# ML estimates for real and hypothetical materials (not simulated directly)

We ran ML-r2SCAN+rVV10 on amorphous Sb34Ga20Se46 (remark: a learned potential made the glass) and found that its formation energy is -0.30 eV/atom.

When the point defect As<sub>Se</sub> in RbAgSe<sub>4</sub> [P2<sub>1</sub>2<sub>1</sub>2<sub>1</sub>, orthorhombic] is calculated with ML-r2SCAN+rVV10 with HSE06 band edges (remark: further charges may be stable), the transition level above valence band (0/-1) is 1.05 eV.

When amorphous YGeAsTe (atomic ratio Y:Ge:As:Te = 16:32:16:36) is calculated with ML-r2SCAN+D3 (remark: a learned potential made the glass), the predicted gap without tail states is 1.36 eV.

When NbSi2 on Ga2AsSb(110) is calculated with ML-r2SCAN, the interface energy is 1.38 J/m².

When the (021) surface of Cs6K6Rb3H5F10 [Cmc21] is calculated with ML-r2SCAN, the surface energy is 0.25 J/m2.

We ran ML-r2SCAN on Mg4PdAgAu2 [R-3m] and found that its formation energy is -0.54 eV/atom.

When single-layer MoSe<sub>2</sub> on a Bi(0001) electrode is calculated with ML-r2SCAN+rVV10, the unrelaxed work of separation is 0.29 J/m².

When the (100) facet of Ag<sub>8</sub>TiSe<sub>6</sub> [Pmn2<sub>1</sub>, orthorhombic] (from the bulk band edges) is calculated with ML-r2SCAN+rVV10, the ionization potential is 5.63 eV.

When amorphous Mg<sub>29.7</sub>Sc<sub>13.1</sub>Ta<sub>2.3</sub>O<sub>55</sub> is calculated with an ML model of a learned potential, the density is 3.76 g/cm³.

We ran ML-HSE06 with spin–orbit coupling on Si0.34375Ge0.65625/Al0.375Ga0.625As0.8125P0.125Sb0.0625 on GaAs(001) (remark: this method failed a lab check) and found that its hole barrier from the first layer into the second is 0.46 eV.

When Cs<sub>3</sub>RhO<sub>3</sub> [Cmcm, orthorhombic] is calculated with ML-HSE06, the electronic permittivity is 3.52.

When Hf<sub>9</sub>Mg<sub>15</sub>TiAg [P3, trigonal] is calculated with ML-r2SCAN, the resistivity at 300 K is 66 μΩ cm.

When a La<sub>3</sub>Se<sub>4</sub> contact to InGaP<sub>2</sub>(110) is calculated with ML-r2SCAN with HSE06 band edges (remark: this method failed a lab check), the electron barrier is 0.68 eV.

We ran ML-HSE06 on Zr(SeO<sub>3</sub>)<sub>2</sub> [P2<sub>1</sub>/c, monoclinic] and found that its electronic permittivity is 3.34.

We ran ML-r2SCAN+rVV10 on a neutral Cu vacancy in RbCuHfS3 [Cmcm] (Cu-rich) and found that its formation energy is 0.83 eV.

When a RhAs contact to AlSb(001) is calculated with ML-r2SCAN with HSE06 band edges (remark: this method failed a lab check), the electron barrier is 1.00 eV.

We ran an ML model of a dielectric-dependent hybrid with spin–orbit coupling on β-Al0.25In0.25Ga1.5O3/β-Al1.5In0.5O3 on β-Al1.5Ga0.5O3(−201) (remark: this method failed a lab check) and found that its hole barrier from the first layer into the second is 0.15 eV.

When a PtSn<sub>2</sub> contact to Si(100) is calculated with ML-r2SCAN with HSE06 band edges (remark: this method failed a lab check), the electron barrier is 0.69 eV.

When the point defect Va<sub>Ca</sub> in MgCaO<sub>2</sub> [Pmc2<sub>1</sub>, orthorhombic] (in the growth environment that most promotes this defect) is calculated with ML-r2SCAN with HSE06 band edges (remark: further charges may be stable), the formation energy with Fermi level in mid gap is 1.39 eV.

When 2L-PdTe is calculated with ML-r2SCAN+rVV10 (remark: this method failed a lab check), the work of separation is 0.761 J/m².

We ran ML-r2SCAN on Pd-doped Al at 550 K and found that its free energy of segregation to grain boundaries is -0.38 eV.

When Sr on Ag's site in AgZn2AlS4 [I-42m] is calculated with ML-HSE06 (remark: further charges may be stable), the transition level above valence band (+1/0) is 3.11 eV.

When HfTeS [R-3m, rhombohedral] is calculated with ML-r2SCAN+rVV10, the formation energy is -1.39 eV/atom.

When the (311) facet of Fe<sub>3</sub>Cd<sub>3</sub>F [Fd-3m, cubic] is calculated with ML-r2SCAN+rVV10, the surface energy is 1.01 J/m2.

When Rh(111) on a SnO2-terminated BaSnO<sub>3</sub>(001) (cubic perovskite structure) substrate is calculated with ML-r2SCAN+rVV10 with HSE06 band edges, the electron barrier is 0.33 eV.

We ran ML-r2SCAN+rVV10 on Be(0001) on a CoSi(110) (FeSi structure) substrate (remark: this method failed a lab check) and found that its work of separation is 2.76 J/m².

We ran ML-r2SCAN on Au<sub>4</sub>GaSn<sub>5</sub> [R-3m, rhombohedral] and found that its shear modulus is 15.6 GPa.

We ran ML-r2SCAN+rVV10 with HSE06 band edges on Fd-3m YNi2(110) on P63/mmc Sc2O2S(0001) (remark: this method failed a lab check) and found that its electron barrier is 0.66 eV.

We ran ML-r2SCAN with HSE06's shift on amorphous La87Sn13 oxynitride with 10% N (remark: a learned potential made the glass; this method failed a lab check) and found that its predicted Tauc gap is 3.32 eV.

When amorphous Hf39Si25Al25Zr11 oxide is calculated with ML-r2SCAN+rVV10 (remark: a learned potential made the glass), the density is 5.81 g/cm³.

When the (11-21) facet of ErPdIn [P-62m, hexagonal] is calculated with ML-BEEF-vdW, on RPBE's structures, the adsorption energy of H by BEEF-vdW is -0.42 eV.

When TiRhCuZn [F-43m, cubic] is calculated with ML-r2SCAN, the bulk modulus is 175 GPa.